Estimates, from a fitted model

# ML-estimated highest phonon frequency ω_max [cm-1]; ML-estimated polycrystalline bulk modulus [GPa]
BaGa₂O₄ 808 80
Gd₂MoNiO₇ 802 150
Cs2NaDyF6 460 36
O₉RbSi₃Ta 1165 78
CsF₆P 845 12
La2ZnO4 608 120
Mn₂O₄Sr 701 120
Al₃N₅Sr₃ 798 110
AuCsSi₂ 514 28
AsBaFFe 305 62
Dy₃Ga₅S₁₂ 404 63
GdCr3(TmO3)4 712 190
Cl₆MoRb₂ 355 15
Cl₁₂CrFe₇ 366 26
SmDyO3 612 150
K₂Sb₄Zn₅ 186 33
BaAgSeF 253 53
I4NaY 183 12
Ag₂F₆LiSc 580 60
FeKO₈Se₂ 946 33
Er₂O₇Pb₂ 679 170
Ba₂CuMoO₆ 798 110
As₂Ga₂H₂O₁₃Zn₄ 1878 90
Sc₃Ti₀.₈₅Hf₀.₁₅N₄ 638 230